| formula | symmetry | system | theory | remark | result |
|---|---|---|---|---|---|
| cubic BaO (barium oxide) | Fm-3m, No. 225 | substitutional C on the O site | ML-DD-RSH-CAM | further charges may be stable | ε(0/−) − Ev 3.87 eV |
| tetragonal Ra2SrCaF8 (radium strontium calcium fluoride) | I4_1/amd, No. 141 | - | ML-r2SCAN, quasi-harmonic to first order | - | average linear CTE at room temperature (r2SCAN) 19.6 ×10⁻⁶ K⁻¹ |